Estimates for ideal, clean interfaces

estimated r2SCAN+rVV10 run on Pm-3m Ti3AlN(110) on Fd-3m ZnGa2O4(100) (remark: this method failed a lab check: work of separation) finished: interfacial work of separation = 4.22 J/m^2
estimated r2SCAN+rVV10 run on Cmcm InPO4(011) on 4H SiC(11-20) finished: interfacial work of separation = 1.43 J/m^2
estimated r2SCAN+rVV10 run on Cmcm YGe(111) on R-3m Bi2Te2Se(0001) (remark: this method failed a lab check: work of separation) finished: interfacial work of separation = 0.64 J/m^2
estimated r2SCAN+rVV10 run on P-62m Pd2Si(0001) on Pm-3m TaIr3(111) finished: interfacial work of separation = 4.02 J/m^2
estimated r2SCAN+rVV10 run on film of orthorhombic CaAg (001) on trigonal IrGe4 (10-11) finished: interfacial work of separation = 1.85 J/m^2
estimated r2SCAN+rVV10 run on P-421m BaTe3(001) on I-42d CaGeN2(001) finished: interfacial work of separation = 1.1 J/m^2
estimated r2SCAN+rVV10 run on film of tetragonal ZrH2 (101) on tetragonal CuAl2 (101) finished: interfacial work of separation = 2.09 J/m^2
estimated r2SCAN+rVV10 run on film of bcc Na (111) on tetragonal V3B2 (110) finished: interfacial work of separation = 1.71 J/m^2
estimated r2SCAN+rVV10 run on P6/mmm NbAu2(10-11) on Fm-3m Rb2O(111) (remark: this method failed a lab check: work of separation) finished: interfacial work of separation = 0.69 J/m^2
estimated r2SCAN+rVV10 run on film of orthorhombic Ag3Sn (001) on rhombohedral LiTaO3 (11-20) (remark: this method failed a lab check: work of separation) finished: interfacial work of separation = 0.59 J/m^2
estimated r2SCAN+rVV10 run on P63/mmc Nb4AlC3(0001) on P-3m1 CaCd2Sb2(10-11) (remark: this method failed a lab check: work of separation) finished: interfacial work of separation = 2.19 J/m^2
estimated r2SCAN+rVV10 run on film of fcc Ag (100) on rhombohedral RbSmS2 (10-14) (remark: this method failed a lab check: work of separation) finished: interfacial work of separation = 0.84 J/m^2
estimated r2SCAN+rVV10 run on In (101) on an ε-TaN-structured TaN (10−11) substrate (remark: this method has passed no lab check, and failed one on pairs that react) finished: interfacial work of separation = 1.68 J/m^2
estimated r2SCAN+rVV10 run on film of cubic LaZn (110) on hexagonal Hf (10-10) finished: interfacial work of separation = 2.72 J/m^2
estimated r2SCAN+rVV10 run on film of cubic Y2O3 (110) on sulvanite-type Cu3VSe4 (110) finished: interfacial work of separation = 0.98 J/m^2
estimated r2SCAN+rVV10 run on film of cubic YP (100) on β-W (110) finished: interfacial work of separation = 2.7 J/m^2
estimated r2SCAN+rVV10 run on film of tetragonal Y2BiO2 (101) on tetragonal MnPd (110) finished: interfacial work of separation = 1.61 J/m^2
estimated r2SCAN+rVV10 run on film of orthorhombic Sc2S3 (001) on X1-La2SiO5 (100) finished: interfacial work of separation = 0.94 J/m^2
estimated r2SCAN+rVV10 run on Pd (111) on a rutile-structured GeO2 (110) substrate (remark: this method failed a lab check: a work of adhesion's change between two substrates) finished: interfacial work of separation = 1.09 J/m^2
estimated r2SCAN+rVV10 run on film of trigonal IrGe4 (10-11) on fcc Au (110) finished: interfacial work of separation = 1.98 J/m^2
estimated r2SCAN+rVV10 run on film of cubic Rb2Te (110) on cubic Cs2GeF6 (110) finished: interfacial work of separation = 0.5 J/m^2
estimated r2SCAN+rVV10 run on film of hexagonal Co (0001) on cubic ZrMo2 (111) finished: interfacial work of separation = 4.76 J/m^2
estimated r2SCAN+rVV10 run on P42/mnm MoO2(100) on Fd-3m Ti2C(110) finished: interfacial work of separation = 3.76 J/m^2
estimated r2SCAN+rVV10 run on film of orthorhombic TiSi (110) on cubic Rb2TeCl6 (110) (remark: this method failed a lab check: work of separation) finished: interfacial work of separation = 1.08 J/m^2